Compound & Space group & Case & Method & Remark & Charge-state transition level (+/0) referenced to the VBM [eV] \\
\hline
CaBi2Se4 & I4/mmm & Ca on Se's site & ML-DD-RSH-CAM & further charges may be stable & 0.97 \\